# A fitted model's guesses (not first-principles results)

With ML-HSE06 + spin-orbit coupling, we obtain for the junction between InAs0.5Sb0.5 and In0.125Al0.1875Ga0.6875Sb on GaSb(001) (remark: this method failed a lab check) a conduction band discontinuity ΔEc (positive if higher in In0.125Al0.1875Ga0.6875Sb) of 0.74 eV.

Calculations on the junction between GaAs and AlAs0.25P0.75 on In0.3125Al0.6875As(110) with ML-HSE06 + spin-orbit coupling (remark: this method failed a lab check) yield a conduction band discontinuity ΔEc (positive if higher in AlAs0.25P0.75) of 0.16 eV.

With ML-HSE06 + spin-orbit coupling, we obtain for InAs0.1875P0.4375Sb0.375/Al0.5Ga0.5Sb on GaSb(001) (remark: this method failed a lab check) a conduction band discontinuity ΔEc (positive if higher in Al0.5Ga0.5Sb) of 0.97 eV.

With ML-HSE06 + spin-orbit coupling, we obtain for Si0.0625Ge0.9375/Si on In0.5Al0.5P(001) (remark: this method failed a lab check) a conduction band discontinuity ΔEc (positive if higher in Si) of -0.64 eV.

With ML-HSE06 + spin-orbit coupling, we obtain for the junction between GaAs and In0.25Al0.75P on Al0.8125Ga0.1875P(001) (remark: this method failed a lab check) a conduction band discontinuity ΔEc (positive if higher in In0.25Al0.75P) of -0.40 eV.

Calculations on the junction between Al0.0625Ga0.9375As0.3125P0.6875 and In0.1875Ga0.8125Sb on InP(001) with ML-HSE06 + spin-orbit coupling (remark: this method failed a lab check) yield a conduction band discontinuity ΔEc (positive if higher in In0.1875Ga0.8125Sb) of 0.33 eV.

With ML-HSE06 + spin-orbit coupling, we obtain for the junction between In0.3125Ga0.6875As0.3125Sb0.6875 and InAs0.0625P0.6875Sb0.25 on InAs(001) (remark: this method failed a lab check) a conduction band discontinuity ΔEc (positive if higher in InAs0.0625P0.6875Sb0.25) of -0.13 eV.

With ML-HSE06 + spin-orbit coupling, we obtain for the junction between In0.125Ga0.875N and In0.125Al0.875N on AlN(0001) (remark: this method failed a lab check) a conduction band discontinuity ΔEc (positive if higher in In0.125Al0.875N) of 0.98 eV.

With ML-HSE06 + spin-orbit coupling, we obtain for In0.1875Ga0.8125As0.1875Sb0.8125/In0.8125Al0.1875As on GaSb(001) (remark: this method failed a lab check) a conduction band discontinuity ΔEc (positive if higher in In0.8125Al0.1875As) of -0.36 eV.

With ML-HSE06 + spin-orbit coupling, we obtain for the junction between CdSe and In0.5625Ga0.4375Sb on Al0.625Ga0.375Sb(001) (remark: this method failed a lab check) a conduction band discontinuity ΔEc (positive if higher in In0.5625Ga0.4375Sb) of 0.45 eV.

Calculations on the junction between ZnS0.125Te0.875 and In0.125Al0.75Ga0.125As0.625Sb0.375 on InP(001) with ML-HSE06 + spin-orbit coupling (remark: this method failed a lab check) yield a conduction band discontinuity ΔEc (positive if higher in In0.125Al0.75Ga0.125As0.625Sb0.375) of -0.17 eV.

Calculations on the junction between Ge and Al0.3125Ga0.6875As0.5625P0.4375 on ZnS0.125Se0.875(001) with ML-HSE06 + spin-orbit coupling (remark: this method failed a lab check) yield a conduction band discontinuity ΔEc (positive if higher in Al0.3125Ga0.6875As0.5625P0.4375) of 0.17 eV.

Calculations on the junction between Si0.96875Ge0.03125 and Si0.375Ge0.625 on Si0.875Sn0.125(001) with ML-HSE06 + spin-orbit coupling (remark: this method failed a lab check) yield a conduction band discontinuity ΔEc (positive if higher in Si0.375Ge0.625) of 0.53 eV.

Calculations on the junction between InAs and In0.0625Ga0.9375Sb on In0.625Al0.375As(001) with ML-HSE06 + spin-orbit coupling (remark: this method failed a lab check) yield a conduction band discontinuity ΔEc (positive if higher in In0.0625Ga0.9375Sb) of 0.98 eV.

With ML-HSE06 + spin-orbit coupling, we obtain for the junction between GaP and In0.125Ga0.875As0.625P0.375 on GaAs(001) (remark: this method failed a lab check) a conduction band discontinuity ΔEc (positive if higher in In0.125Ga0.875As0.625P0.375) of 0.05 eV.

With ML-HSE06 + spin-orbit coupling, we obtain for In0.4375Al0.5625As/AlAs0.25P0.75 on InP(110) (remark: this method failed a lab check) a conduction band discontinuity ΔEc (positive if higher in AlAs0.25P0.75) of -0.21 eV.

With ML-HSE06 + spin-orbit coupling, we obtain for the junction between GaAs and Si0.78125Ge0.21875 on Si0.75Ge0.25(001) (remark: this method failed a lab check) a conduction band discontinuity ΔEc (positive if higher in Si0.78125Ge0.21875) of -0.34 eV.

With ML-HSE06 + spin-orbit coupling, we obtain for the junction between Al0.9375Ga0.0625P and Al0.6875Ga0.3125P on GaAs(001) (remark: this method failed a lab check) a conduction band discontinuity ΔEc (positive if higher in Al0.6875Ga0.3125P) of 0.11 eV.

With ML-HSE06 + spin-orbit coupling, we obtain for the junction between In0.875Ga0.125As and Zn0.0625Cd0.9375S0.625Se0.375 on InP(001) (remark: this method failed a lab check) a conduction band discontinuity ΔEc (positive if higher in Zn0.0625Cd0.9375S0.625Se0.375) of 0.23 eV.

With ML-HSE06 + spin-orbit coupling, we obtain for the junction between InP and In0.3125Ga0.6875P on InP(001) (remark: this method failed a lab check) a conduction band discontinuity ΔEc (positive if higher in In0.3125Ga0.6875P) of 0.20 eV.

Calculations on the junction between AlAs and AlP0.9375Sb0.0625 on GaAs(001) with ML-HSE06 + spin-orbit coupling (remark: this method failed a lab check) yield a conduction band discontinuity ΔEc (positive if higher in AlP0.9375Sb0.0625) of -0.41 eV.

Calculations on the junction between In0.8125Ga0.1875As and Hg0.375Zn0.125Mg0.5S on Cd0.9375Mg0.0625S(110) with ML-HSE06 + spin-orbit coupling (remark: this method failed a lab check) yield a conduction band discontinuity ΔEc (positive if higher in Hg0.375Zn0.125Mg0.5S) of 0.17 eV.

Calculations on the junction between Zn0.0625Mg0.9375S0.5625Se0.4375 and In0.25Al0.25Ga0.5P0.5625Sb0.4375 on Al0.25Ga0.75Sb(001) with ML-HSE06 + spin-orbit coupling (remark: this method failed a lab check) yield a conduction band discontinuity ΔEc (positive if higher in In0.25Al0.25Ga0.5P0.5625Sb0.4375) of -0.34 eV.

Calculations on the junction between InP and ZnS0.25Te0.75 on Cd0.75Mg0.25Se(110) with ML-HSE06 + spin-orbit coupling (remark: this method failed a lab check) yield a conduction band discontinuity ΔEc (positive if higher in ZnS0.25Te0.75) of 0.69 eV.

With ML-HSE06 + spin-orbit coupling, we obtain for the junction between In0.125Ga0.875As0.625P0.375 and In0.4375Ga0.5625P on GaAs(001) (remark: this method failed a lab check) a conduction band discontinuity ΔEc (positive if higher in In0.4375Ga0.5625P) of 0.14 eV.

Calculations on the junction between In0.5625Al0.4375P and Si0.90625Ge0.09375 on InP(001) with ML-HSE06 + spin-orbit coupling (remark: this method failed a lab check) yield a conduction band discontinuity ΔEc (positive if higher in Si0.90625Ge0.09375) of -0.75 eV.

Calculations on the junction between In0.3125Ga0.6875As and GaAs on GaP0.875Sb0.125(001) with ML-HSE06 + spin-orbit coupling (remark: this method failed a lab check) yield a conduction band discontinuity ΔEc (positive if higher in GaAs) of 0.33 eV.

Calculations on the junction between MgS0.9375Se0.0625 and InP on GaAs(001) with ML-HSE06 + spin-orbit coupling (remark: this method failed a lab check) yield a conduction band discontinuity ΔEc (positive if higher in InP) of -0.78 eV.

Calculations on Al0.1875Ga0.8125As/In0.9375Ga0.0625P on InP(110) with ML-HSE06 + spin-orbit coupling (remark: this method failed a lab check) yield a conduction band discontinuity ΔEc (positive if higher in In0.9375Ga0.0625P) of 0.10 eV.

Calculations on Al0.75Ga0.25As/Hg0.3125Zn0.6875S0.6875Se0.3125 on Si0.875Sn0.125(001) with ML-HSE06 + spin-orbit coupling (remark: this method failed a lab check) yield a conduction band discontinuity ΔEc (positive if higher in Hg0.3125Zn0.6875S0.6875Se0.3125) of -0.80 eV.

With ML-HSE06 + spin-orbit coupling, we obtain for the junction between GaAs0.3125Sb0.6875 and AlAs0.125Sb0.875 on InAs(110) (remark: this method failed a lab check) a conduction band discontinuity ΔEc (positive if higher in AlAs0.125Sb0.875) of 0.79 eV.

With ML-HSE06 + spin-orbit coupling, we obtain for the junction between Hg0.375Cd0.125Mg0.5Te and Hg0.125Cd0.875Te on CdS0.25Te0.75(001) (remark: this method failed a lab check) a conduction band discontinuity ΔEc (positive if higher in Hg0.125Cd0.875Te) of -0.12 eV.